Estimates, from a fitted model

# ML-estimated volume per atom [Å³]; ML-estimated indentation hardness [gigapascals]
Ba2Nd2Sb2Co2O11 is 13.33 7.8
AlZnPO5 is 12.44 6.4
FeIn4Na3O9 is 12.30 4.83
NaNiO4Rb2 is 17.55 2.78
Gd0.85Dy0.15P (Pm-3m) is 23.3 5.5
AgAsFO4Pr is 13.79 3.45
I6MnRb2 is 40.5 0.63
AgRu2Si2 is 14.24 7.1
H16PbC4I4P2O2 is 15.43 1.13
AgF5Sb is 15.22 1.46
AgRbS is 27.3 0.60
GaCuF5 is 11.74 4.19
As2Eu2Zn is 25.8 3.43
S3Tl2 is 25.8 0.63
In2Br3 is 33.4 0.55
CsAgSb2O6 is 15.65 5.6
Dy3Fe4Ge4 is 17.25 5.0
Li2Mn3Ga0.25Fe0.75O8 is 9.87 7.5
Rb0.75Li0.25RhO2 is 14.34 5.9
CuMoSeO7 is 13.69 3.40
Ga4Cu9 is 12.87 5.3
CF2HKO4Se2 is 14.62 1.41
In8Te9 is 30.7 1.05
CaS3Sr2 is 25.7 2.60